Estimates for ideal, clean interfaces

ML-r2SCAN+rVV10 predicts that Gd2BiO2(101) on a Nb3B2(110) substrate has an ideal work of separation of 2.7 J/m^2.
ML-r2SCAN+rVV10 gives Th(111) on a ScB12(111) substrate an ideal work of separation of 4.6 J/m^2.
ML-r2SCAN+rVV10 predicts that C2/m NbTe2(20-1) on Pm-3m HoMg(100) has an ideal work of separation of 2 J/m^2.
ML-r2SCAN+rVV10 predicts that LuRh2(111) on a LaH2(111) substrate has an ideal work of separation of 2.9 J/m^2.
ML-r2SCAN+rVV10 gives Pnma SrNbO3(100) on Im-3m V(110) an ideal work of separation of 2.9 J/m^2.
ML-r2SCAN+rVV10 gives Na(100) on an AlAs(100) substrate (remark: this method failed a lab check: work of separation) an ideal work of separation of 1.3 J/m^2.
ML-r2SCAN+rVV10 gives Ni3S2(21-31) on an YAg(110) substrate an ideal work of separation of 2.4 J/m^2.
ML-r2SCAN+rVV10 gives PtF4(100) on a MoSe2(0001) substrate an ideal work of separation of 0.6 J/m^2.
ML-r2SCAN+rVV10 gives Ru7B3(0001) on a Ge2As2Te5(0001) substrate (remark: this method failed a lab check: work of separation) an ideal work of separation of 2.2 J/m^2.
ML-r2SCAN+rVV10 predicts that the Bi(0001)–Ta-terminated tungsten carbide-type TaN(10−11) interface (remark: this method has passed no lab check, and failed one on pairs that react) has an ideal work of separation of 1.6 J/m^2.
ML-r2SCAN+rVV10 predicts that cubic ZnS(110) on a SrZnF4(001) substrate has an ideal work of separation of 0.6 J/m^2.
ML-r2SCAN+rVV10 predicts that tetragonal MoO2(100) on an AgI(110) substrate (remark: this method failed a lab check: work of separation) has an ideal work of separation of 0.2 J/m^2.
ML-r2SCAN+rVV10 gives Pm-3m KMgH3(110) on Pbam Ca2SnO4(010) an ideal work of separation of 1.5 J/m^2.
ML-r2SCAN+rVV10 predicts that I4/mcm Fe2B(001) on Pm-3n Mo3Si(100) has an ideal work of separation of 4.8 J/m^2.
ML-r2SCAN+rVV10 gives Pnma NiSi(111) on Cmcm Nb2B3(010) an ideal work of separation of 4.5 J/m^2.
ML-r2SCAN+rVV10 predicts that TiAl3(101) on a ZrC(100) substrate has an ideal work of separation of 2.4 J/m^2.
ML-r2SCAN+rVV10 predicts that Mg(10-10) on a VIr3(100) substrate has an ideal work of separation of 3.7 J/m^2.
ML-r2SCAN+rVV10 gives LaMg3(100) on a NbTe2(20-1) substrate an ideal work of separation of 1.5 J/m^2.
ML-r2SCAN+rVV10 predicts that Si(111) on a Bi2GeTe4(0001) substrate has an ideal work of separation of 0.9 J/m^2.
ML-r2SCAN+rVV10 gives PtCoO2(0001) on a LaCu2(10-11) substrate an ideal work of separation of 4.6 J/m^2.
ML-r2SCAN+rVV10 gives Fm-3m Co(111) on Fd-3m Ge(100) (remark: this method failed a lab check: work of separation) an ideal work of separation of 2.4 J/m^2.
ML-r2SCAN+rVV10 predicts that VNi3(001) on a CaMg2Bi2(0001) substrate (remark: this method failed a lab check: work of separation) has an ideal work of separation of 2 J/m^2.
ML-r2SCAN+rVV10 predicts that CuAl2(110) on an Ag(100) substrate has an ideal work of separation of 2.1 J/m^2.
ML-r2SCAN+rVV10 gives Rb2CaH4(001) on a CaHBr(001) substrate an ideal work of separation of 0.1 J/m^2.
ML-r2SCAN+rVV10 predicts that Pt2Ge3(201) on a Co2FeSi(111) substrate has an ideal work of separation of 3.5 J/m^2.
ML-r2SCAN+rVV10 predicts that CuInTe2(110) on a BeS(110) substrate has an ideal work of separation of 0.2 J/m^2.
ML-r2SCAN+rVV10 predicts that LaOF(001) on a K2Te(111) substrate has an ideal work of separation of 0.4 J/m^2.
ML-r2SCAN+rVV10 predicts that Pb(100) on an AgGaTe2(110) substrate (remark: this method failed a lab check: work of separation) has an ideal work of separation of 0.5 J/m^2.
ML-r2SCAN+rVV10 predicts that Nb3B4(001) on a Ti3AlC(110) substrate has an ideal work of separation of 4.5 J/m^2.
ML-r2SCAN+rVV10 gives F-43m ZnS(110) on Immm CsS(011) an ideal work of separation of 0.2 J/m^2.
ML-r2SCAN+rVV10 gives Zn(10-10) on a Nb2O5(001) substrate (remark: this method failed a lab check: work of separation) an ideal work of separation of 0.5 J/m^2.
ML-r2SCAN+rVV10 predicts that CaAg(001) on a Cu2CdSiTe4(001) substrate (remark: this method failed a lab check: work of separation) has an ideal work of separation of 1.3 J/m^2.